## amorphous As–Se (29 at.% As and 71 at.% Se)
ML-DFT-HSE06 results
remark: a learned potential made the glass
predicted gap without tail states: 2.16 eV